Estimates, from a fitted model

# ML-estimated static dielectric constant; ML-estimated band gap [electron volts]; ML-estimated bulk modulus [GPa]; ML-estimated Young modulus [GPa]
Fe0.58Y0.42VO4: 13.6 1.93 103 119
Ba$_{0.83}$Ca$_{0.17}$TiO$_3$: 334 3.35 126 193
ScNbPdS6: 18.7 1.02 45.9 63
Mg$_3$BaAl$_8$O$_{16}$: 9.0 6.94 125 168
KNbZnO4: 9.6 4.44 52 63
Cu$_4$WSe$_7$: 8.8 1.24 33.1 41.8
NdSbTeSe$_2$: 57 0.53 45.3 55
TbTiSbO$_6$: 19.1 3.31 152 192
Ba2LaO6Ta: 39.7 4.48 130 126
Sr$_2$ZrMo$_3$Se$_{12}$: 16.2 1.12 34.8 39.7
Ta$_{0.788}$As$_{0.197}$S$_2$: 20.2 0.98 59 72
K$_2$Pt$_7$Se$_4$S$_{14}$Cl$_4$: 10.2 1.62 28.1 37.2
Ca$_2$EuNbO$_6$: 27.4 3.25 138 178
Sr(ClO$_3$)$_2$ (strontium chlorate) (No. 205): 5.8 7.34 28.8 32.2
Ca$_2$CuGe$_2$O$_7$: 11.5 3.21 90 74
BaTi(GeO$_3$)$_3$: 12.3 3.93 101 127
Cs$_{0.94}$Rb$_{0.06}$F: 8.0 9.67 24.8 26.3
Sr$_{0.88}$Ca$_{0.12}$ZrO$_3$: 36.8 5.49 154 221
Ta$_{0.79}$Nb$_{0.21}$AgO$_3$: 318 2.99 165 186
Ta$_2$TiZn$_3$Bi$_6$O$_{19}$: 71 3.17 93 112
AsZnPO: 13.7 1.40 59 78
PbTi$_{0.3}$Hf$_{0.7}$O$_3$ (No. 99): 191 3.68 103 123
S3F2O: 4.89 3.35 10.5 16.0
Zn0.29Cd0.71As2: 16.4 1.02 48.5 62
Se$_6$Br$_2$O$_{11}$ (No. 63): 11.2 3.73 23.8 34.3
Ca$_2$MgGe$_2$O$_7$: 12.8 5.49 90 65
Na2Ir0.97Ru0.03O3: 12.9 0.40 92 98
LuMoO$_4$Cl: 9.2 3.43 64 70
Ba$_2$La$_{0.01}$Ho$_{0.99}$NbCe$_{0.018}$O$_{6.04}$: 39.9 3.80 146 207
SrSi(GeO3)3: 8.7 5.43 112 134
Y$_2$O$_2$(SeO$_4$): 12.2 4.83 141 156
KTaZnO$_4$: 11.3 4.49 65 81